Machine-learned estimates follow: all values approximate what the named method would give, and none is a calculation or measurement. Some random noise has been added.

The predicted segregation energy per atom (most stable interface position minus a position inside the semiconductor) for zinc at an interstitial site located at the Ge (110)/GdSi boundary (remark: an idealized interface), using ML-estimated r2SCAN, is -2.52 eV.
The ML-estimated HSE06 prediction for the binding energy (positive if they attract) (between neutral defects) of a pair made of Si-site Ba and C-site P (Ba(Si)–P(C)) in 3C-SiC (F-43m) is about 1.7 eV.
The ML-estimated r2SCAN result for the impurity-modified work of separation of the Rh (111)/Ta-terminated TaN (0001) (tungsten carbide structure) stack with 9.6e14 atoms/cm² of nitrogen between the layers (remark: not checked against measurements) is 2.3 J m⁻².
For reference, the ML-estimated HSE06 binding energy (positive means attraction) for neutral pair from neutral constituents for interstitial B next to interstitial W in wurtzite AlN (P63mc) is about 1.8 eV.
The predicted work of separation for In (101) on Ta₂O₅ (111) (B-type pentoxide type) with 3.0 atoms/nm² of boron trapped beneath the film (remark: this method failed a lab check: a work of adhesion's change between two substrates), using ML-estimated r²SCAN+rVV10, is 0.68 J m⁻².
With ML-estimated r2SCAN, the segregation energy (energy change on moving the dopant from inside the semiconductor to its most stable interface site) for the titanium interstitial located at the Ge (111)/PtSi (MnP type) boundary (remark: an idealized interface) is -2.4 eV.
ML-estimated r2SCAN | a substitutional aluminum atom sitting between the NbH₂ film and the Si (110) surface (remark: an idealized interface) | dopant segregation energy (best interface site relative to the semiconductor interior, negative if the interface is preferred) | -1.1 eV
Result for an overlayer of Ag (001) on V₂C (110) (ζ-Fe2N type) with carbon at 0.89 monolayer coverage at the buried interface (remark: this method has passed no lab check, and failed one on pairs that react), ML-estimated r²SCAN+rVV10 level, relaxed work of separation (cost per unit area of detaching the film, with the impurity on the more favourable face): about 1.18 J m⁻².
According to ML-estimated HSE06, the binding energy (positive if they attract) (between neutral defects) for the Cu(Si)–Mn(Si) center in zinc-blende SiGe (alloy with ordered site occupancy) equals 0.6 eV.
With exchange and correlation described by ML-estimated HSE06, the association energy (energy cost of separating the pair) for neutral defects for As on Te's site next to C on Zn's site in ZnTe (F-43m) is about 1.6 eV.
For a cluster of one Bi and three As substituted next to a vacancy in α-Ge, the ML-estimated HSE06 total binding energy (energy released on assembling the neutral cluster from isolated neutral defects) is 6.7 eV.
The segregation energy per dopant atom for the cobalt interstitial at the interface between Hf₅Ge₃ and Si (111) (remark: an idealized interface), according to ML-estimated r2SCAN, is -3.01 eV.
Property: relaxed separation energy per unit area; system: the interface between Ru (0001) and Ta₂C (011̄2) (anti-CdI2 type) containing carbon impurities at 6.6e14 cm⁻² (remark: this method has passed no lab check, and failed one on pairs that react); ML-estimated r²SCAN+rVV10 value: 4.2 J m⁻².
